Compound  Symmetry  System  Theory  Remark  Result
LiCaP  Imm2  interstitial Ca  ML-r2SCAN+rVV10 with HSE06 band edges  further charges may be stable  transition level above valence band (+1/0) 1.5 eV
monoclinic LaTeS  P2₁/c  -  ML-r²SCAN  -  electronic permittivity by r2SCAN 13
In0.6875Ga0.3125As0.375P0.625/AlAs0.5625Sb0.4375 on InP(001)  -  -  ML-HSE06 + SOC  this method failed a lab check  hole barrier from the first layer into the second -0.1 eV
Mg6CSb2  I4/mmm  -  ML-r²SCAN  -  estimated band gap 0.0 eV
(H3O)ZnBr3  Pnma  (101) surface  ML-r2SCAN+rVV10  -  surface energy 0.2 J/m2
(100)-oriented tetragonal TaPd₄Cu₃ surface  I4/mmm  -  ML-r²SCAN  -  work function 4.7 eV
Pt₃V/a-ZrO₂  -  -  ML-r²SCAN  a learned potential made the glass; this method failed a lab check  effective work function 4.7 eV
orthorhombic Yb₆Zr₂PI₂Cl₁₃  Cmmm  -  ML-r²SCAN  -  bulk modulus 28 GPa